At the ML-DFT-r2SCAN level, tetragonal YSc4Ag5 (P4/mmm) shows an ε2^inter(1.5 eV) of 7.